{"formula": "FrInO(010) slab", "sg": "No. 64", "xc": "ML-r2SCAN", "oxygen adsorption energy calculated with the r²SCAN functional [eV]": 0.59}
{"formula": "Cu7AsPd23", "sg": "P-3m1", "case": "(0001) surface", "xc": "ML-RPBE", "adsorption energy of atomic nitrogen at the GGA-RPBE level [eV]": 0.71}
{"formula": "HoSb4Al8(100) slab", "sg": "No. 139", "xc": "ML-r2SCAN", "r²SCAN adsorption energy of H2O [eV]": -0.76}
{"formula": "BaIrAs2", "sg": "Cmcm", "case": "(010) surface", "xc": "an ML model of the study of adsorption in HSE06+D4 (starting from r2SCAN's structures)", "S* adsorption energy ΔE_ads (hybrid DFT, HSE06+D4) [eV]": -1.38}
{"formula": "ZrTa2B4(101) slab", "sg": "No. 71", "xc": "an ML model of the study of adsorption in HSE06 (starting from r2SCAN's structures)", "DFT-HSE06 adsorption energy of atomic hydrogen [eV]": -1.09}
{"formula": "CuPd7Se4S4(10-1) slab", "sg": "No. 6", "xc": "ML-RPBE", "adsorption energy of atomic hydrogen at the GGA-RPBE level [eV]": -0.05}
{"formula": "ZnAl2Se4(013) slab", "sg": "No. 74", "xc": "ML-RPBE", "adsorption energy of atomic carbon at the GGA-RPBE level [eV]": 4.28}
{"formula": "NiHfCr3O12", "sg": "P213", "case": "(520) surface", "xc": "an ML model of the study of adsorption in HSE06 (starting from r2SCAN's structures)", "HSE06 adsorption energy of OH [eV]": 1.42}
{"formula": "La3Hf2N5", "sg": "I4/mmm", "case": "(101) surface", "xc": "an ML model of the study of adsorption in HSE06+D4 (starting from r2SCAN's structures)", "E_ads of CO (HSE06+D4) [eV]": -2.45}
{"formula": "Ti2GeTe(11-23) slab", "sg": "No. 160", "xc": "ML-BEEF-vdW, on RPBE's structures", "N adsorption energy (BEEF-vdW) [eV]": -1.45}
{"formula": "GaMoIn4(110) slab", "sg": "No. 123", "xc": "an ML model of the study of adsorption in HSE06+D4 (starting from r2SCAN's structures)", "O* adsorption energy ΔE_ads (hybrid DFT, HSE06+D4) [eV]": -0.33}
{"formula": "Ta5WMnC5(001) slab", "sg": "No. 129", "xc": "ML-r2SCAN", "r²SCAN adsorption energy of CO [eV]": -1.18}